Properties predicted by machine learning for known or invented materials

According to ML-r2SCAN, CoTaSiB amorphous alloy (atomic ratio Co:Ta:Si:B = 58:15:6:21) (remark: a learned potential made the glass; the modulus is about 15% above a fully relaxed glass's) has a Young's modulus of 203 GPa.
According to ML-r2SCAN, FeCoB amorphous alloy (atomic ratio Fe:Co:B = 69:16:15) (remark: a learned potential made the glass; the modulus is about 15% above a fully relaxed glass's) has a Young's modulus of 167 GPa.
At the ML-r2SCAN+rVV10 level, amorphous In48Zn27Ga25 oxide (remark: a learned potential made the glass) shows a Young's modulus of 105 GPa.
According to ML-r2SCAN+rVV10, a-Ti–P–O (18.7 at.% Ti, 12.5 at.% P and 68.8 at.% O) (remark: a learned potential made the glass) has a Young's modulus of 77 GPa.
At the ML-r2SCAN+rVV10 level, a-Al–Si–O (23.9 at.% Al, 13.4 at.% Si and 62.7 at.% O) (remark: a learned potential made the glass) shows a Young's modulus of 112 GPa.
At the ML-r2SCAN+rVV10 level, a-Zn–Mg–Ga–W–O (30.7 at.% Zn, 7.8 at.% Mg, 4.1 at.% Ga, 3.2 at.% W and 54.2 at.% O) (remark: a learned potential made the glass) shows a Young's modulus of 93 GPa.
At the ML-r2SCAN+rVV10 level, amorphous Zr42Ti40Hf18 oxide (remark: a learned potential made the glass) shows a Young's modulus of 134 GPa.
According to ML-r2SCAN+rVV10, amorphous Ge65Y35 oxide (remark: a learned potential made the glass) has a Young's modulus of 85 GPa.
At the ML-r2SCAN+rVV10 level, amorphous P49Al27Hf15Si9 oxide (remark: a learned potential made the glass) shows a Young's modulus of 70 GPa.
According to ML-r2SCAN+rVV10, a-AsSbTeSe (atomic ratio As:Sb:Te:Se = 13:21:3:63) (remark: a learned potential made the glass) has a Young's modulus of 17.8 GPa.
At the ML-r2SCAN+rVV10 level, a-CoBH (atomic ratio Co:B:H = 73:18:9, 2.801 g/cc) (remark: a learned potential made the glass) shows a Young's modulus of 289 GPa.
At the ML-r2SCAN+rVV10 level, amorphous Si50Hf30Y20 oxide (remark: a learned potential made the glass) shows a Young's modulus of 93 GPa.
According to ML-r2SCAN+rVV10, a-Hf–Zr–Ti–Y–O (18.9 at.% Hf, 9.1 at.% Zr, 3 at.% Ti, 2.7 at.% Y and 66.2 at.% O) (remark: a learned potential made the glass) has a Young's modulus of 142 GPa.
According to ML-r2SCAN+rVV10, a-SbP (atomic ratio Sb:P = 51:49) (remark: a learned potential made the glass) has a Young's modulus of 34.0 GPa.
At the ML-r2SCAN+rVV10 level, a-Ti–Ge–Si–O (24.3 at.% Ti, 6.3 at.% Ge, 2.7 at.% Si and 66.7 at.% O) (remark: a learned potential made the glass) shows a Young's modulus of 99 GPa.
According to ML-r2SCAN+rVV10, a-GaAgSe (atomic ratio Ga:Ag:Se = 25:13:62) (remark: a learned potential made the glass) has a Young's modulus of 31.6 GPa.